In place of calculations or measurements, all entries below give a machine-learned model's estimate of what the named method would yield. Some random noise has been added.

For interstitial Zr at the interface that Si(001) forms with amorphous Ga2O3 (remark: an idealized interface; a learned potential made the glass), the surrogate r2SCAN segregation energy is about -1.5 eV.
With exchange and correlation described by surrogate r2SCAN, the segregation energy per dopant atom for O at an interstitial site at an interface site in the amorphous Ga0.9Al0.1O1.5/Si(001) stack (remark: an idealized interface; a learned potential made the glass) is -1.5 eV.
For a system consisting of Al on the Si sublattice at the interface of amorphous Ca0.8Ge0.2O1.2 on SiGe(001) (remark: an idealized interface; a learned potential made the glass), the surrogate r2SCAN segregation energy (dopant energy at the best interface site minus that inside the semiconductor) is -0.5 eV.
System: the Zr5Ge3/Si(110) heterointerface hosting substitutional S (remark: an idealized interface); functional: surrogate r2SCAN; segregation energy (dopant energy at the best interface site minus that inside the semiconductor): -3.2 eV.
Q: What is the surrogate r2SCAN interface segregation energy (lowest-energy interface site minus semiconductor bulk site) for Sb on a host lattice site where amorphous CaO meets Si(001) (remark: an idealized interface; a learned potential made the glass)? A: -0.1 eV.
Estimated minimum segregation energy (interface minus semiconductor interior, at the most favourable site) for ScSb on Si(001) with the Mn interstitial at the interface (remark: an idealized interface) (surrogate r2SCAN): -2.0 eV.
Going by surrogate r2SCAN, the segregation energy (final minus initial energy as the dopant leaves the semiconductor interior for the best interface site) for one Mn atom in an interstitial position in the interfacial region of NbNi3 (relaxed from COD 1522733)/Si(001) (remark: an idealized interface) should be -1.77 eV.
For a system consisting of interstitial Cu at the interface that Si(110) forms with Na (remark: an idealized interface), the surrogate r2SCAN segregation energy (dopant energy at the best interface site minus that inside the semiconductor) is -1.22 eV.
The short answer is that the surrogate r2SCAN segregation energy (energy change on moving the dopant from inside the semiconductor to its most stable interface site) for an extra Zr atom between lattice sites at the boundary between Si(111) and a film of W5Si3 (W5Si3 type) (remark: an idealized interface) is -2.6 eV.
